Neural-network predictions for known or invented materials.

ML-r2SCAN run on Al2In3N5 (space group #5) finished: formation enthalpy = -0.67 eV per atom
ML-r2SCAN+U run on Bi3NiO6 (space group P1) finished: predicted bandgap energy = 0.66 eV
ML-r2SCAN+rVV10 with HSE06 band edges run on orthorhombic RbO(011)/cubic boron arsenide (110) interface finished: VBM of RbO relative to BAs = 0.04 eV
ML-r2SCAN run on a-SiO2/a-HfO2 interface with Ta–Ag oxide interlayer (cation ratio 75:25) (remark: a learned potential made the glass; this method failed a lab check; the HfO2 is largely crystalline) finished: ΔVt = -0.496 V
ML-r2SCAN with HSE06 band edges run on RbZn2(HAsO4)(AsO4) (space group P-1), Cl on O's site, in the growth that favours it most (remark: further charges may be stable) finished: E_form (EF at midgap) = 1.50 eV
ML-r2SCAN+rVV10 run on amorphous Si42H43N15 at 1.895 g/cm³ (remark: a learned potential made the glass) finished: Young's modulus of elasticity = 56 GPa
ML-PBEsol run on AuRh2Zn8(20-1) surface (space group #12) finished: WF = 4.42 eV
ML-r2SCAN run on Sr3Sn2 (space group P4/mbm), (100) surface finished: WF = 2.61 eV
ML-r2SCAN+rVV10 run on amorphous N60Fe40 at 2.539 g/cm³ (remark: a learned potential made the glass) finished: formation energy = 0.07 eV per atom
ML-r2SCAN run on Sb3Mo on amorphous ZrO2 (remark: a learned potential made the glass) finished: unrelaxed work of separation = 0.29 J m⁻²
ML-r2SCAN run on a-C23H23P43Si11 (1.729 g/cc) (remark: a learned potential made the glass) finished: εs = 7.6
ML-r2SCAN+rVV10 run on CrB-type nickel monoboride (010)/monoclinic Ba2Bi2O5(10-1) interface (remark: this method failed a lab check) finished: work of separation = 0.84 J m⁻²